Estimated by a model fitted to DFT

{"compound": "Ga2O3", "space_group": "C2/m", "system": "interstitial Ba diffusion, β-phase, charge +2", "method": "ML-r2SCAN", "migration enthalpy [eV]": 1.09}
{"compound": "Ge", "system": "Sn_Ge with a neighbouring V_Ge in charge state -2, diamond-cubic", "method": "estimated HSE06", "kinetic barrier to long-range diffusion [eV]": 1.2}
{"compound": "NiSi2", "space_group": "Fm-3m", "system": "La_Si-V_Si pair, fluorite-type", "method": "ML-r2SCAN", "migration barrier [eV]": 2.16}
{"compound": "zinc-blende AlAs", "system": "Ga atom at an interstitial site with charge +1", "method": "ML-predicted HSE06", "energy barrier for diffusion (excluding formation) [eV]": 1.26}
{"compound": "SiC", "space_group": "P63mc", "system": "Cr_int [+2], 4H", "method": "estimated HSE06", "migration barrier [eV]": 3.19}
{"compound": "TaC", "space_group": "Fm-3m", "system": "F in interstitial configuration, rock-salt", "method": "ML-predicted r2SCAN", "long-range migration barrier [eV]": 1.33}
{"compound": "polar orthorhombic HfO2", "system": "Ru in interstitial configuration carrying total charge +1", "method": "ML-HSE06", "migration energy [eV]": 2.64}
{"compound": "CdTe", "system": "-2 state of vacancy-mediated Ca_Cd (V_Cd partner), zinc-blende", "method": "surrogate r2SCAN", "migration energy [eV]": 1.28}
{"compound": "BeO", "space_group": "P63mc", "system": "Ga hopping via vacancies, wurtzite, on O's site, paired with a vacancy of O, charge +1", "method": "ML-r2SCAN", "rate-limiting migration barrier [eV]": 3.76}
{"compound": "Al2O3", "space_group": "R-3c", "system": "Cd migration by the vacancy mechanism, corundum, on Al's site, paired with a vacancy of Al, charge -3", "method": "ML-estimated HSE06", "hopping barrier for long-range diffusion [eV]": 2.49}
{"compound": "HfSiO4", "space_group": "I41/amd", "system": "interstitial Mn diffusion, zircon-type, charge +2", "method": "estimated r2SCAN", "kinetic barrier to long-range diffusion [eV]": 0.37}
{"compound": "ZnSe", "space_group": "F-43m", "system": "Ti_Zn-V_Zn pair in charge state 0, zinc-blende", "method": "ML-estimated r2SCAN", "migration energy [eV]": 1.52}
{"compound": "SnO", "space_group": "P4/nmm", "system": "interstitial S diffusion, tetragonal, charge +2", "method": "estimated r2SCAN", "long-range migration barrier [eV]": 1.07}
{"compound": "Si2N2O", "space_group": "Cmc21", "system": "Fe interstitial, q = +1, orthorhombic", "method": "surrogate r2SCAN", "migration barrier [eV]": 0.46}
{"compound": "La2O3", "space_group": "P-3m1", "system": "interstitially diffusing Co in charge state +2, hexagonal", "method": "surrogate HSE06", "kinetic barrier to long-range diffusion [eV]": 0.97}